Estimated by a model fitted to DFT

{"compound": "w-aluminum nitride", "system": "defect pair of a Sb-for-Al substitution and H at an interstitial site", "method": "ML-estimated HSE", "binding energy (n-type limit, E_F = E_c, positive means attraction) [eV]": 0.25}
{"compound": "diamond-cubic carbon", "system": "V_C-mediated Br_C diffusion, q = -1", "method": "ML-HSE", "migration barrier [eV]": 9.06}
{"compound": "α-Al2O3", "space_group": "R-3c", "system": "Hf on Al's site next to I on O's site", "method": "estimated HSE", "binding energy (Hf_Al^{•} + I_O^{••} → (Hf_Al–I_O)^{•••}, positive means attraction) [eV]": -0.45}
{"compound": "HfZrO4", "space_group": "Pc", "system": "Ca on Hf's site next to interstitial H, an ordered alloy", "method": "surrogate HSE", "binding energy (E_F = E_v + E_g/2, positive means attraction) [eV]": 0.59}
{"compound": "baddeleyite-type hafnia", "system": "defect pair of N at an interstitial site and vanadium at an interstitial site", "method": "estimated HSE", "binding energy (N_i′ + vanadium_i^{×} → (N_i–vanadium_i)′, positive means attraction) [eV]": 2.02}
{"compound": "4H-silicon carbide", "space_group": "P6_3mc", "system": "defect pair of a C self-interstitial and Na at an interstitial site", "method": "ML-estimated HSE", "binding energy (C_i^{•} + Na_i^{•} → (C_i–Na_i)^{••}, positive means attraction) [eV]": -0.07}
{"compound": "α-quartz silica", "system": "Zr hopping between interstitial positions, q = 0", "method": "estimated r²SCAN", "migration barrier [eV]": 0.88}
{"compound": "bixbyite indium(III) oxide", "system": "defect pair of a Sb-for-In substitution and an O vacancy", "method": "ML-predicted HSE", "binding energy (Sb_In^{••} + V_O^{••} → (Sb_In–V_O)^{••••}, positive means attraction) [eV]": -1.56}
{"compound": "monoclinic zirconium dioxide", "space_group": "P2_1/c", "system": "defect pair of a Cl-for-O substitution and a P-for-O substitution", "method": "ML-predicted HSE", "remark": "shallow levels aren't counted", "transition level ε(+8/+6) measured from the VBM [eV]": 1.23}
{"compound": "wurtzite gallium nitride", "space_group": "P6_3mc", "system": "defect pair of a Cd-for-Ga substitution and a N self-interstitial", "method": "ML-HSE", "binding energy (Cd_Ga^{×} + N_i^{••} → (Cd_Ga–N_i)^{••}, positive means attraction) [eV]": 1.79}
{"compound": "magnesium oxide", "space_group": "Fm-3m", "system": "defect pair of a Re-for-Mg substitution and Mn at an interstitial site", "method": "ML-estimated HSE", "binding energy (Re_Mg′ + Mn_i^{×} → (Re_Mg–Mn_i)′, positive means attraction) [eV]": 1.35}
{"compound": "h-boron nitride", "system": "defect pair of an Y-for-B substitution and an Y-for-B substitution", "method": "surrogate HSE", "binding energy (Y_B^{•} + Y_B^{•} → (Y_B–Y_B)^{••}, positive means attraction) [eV]": 0.69}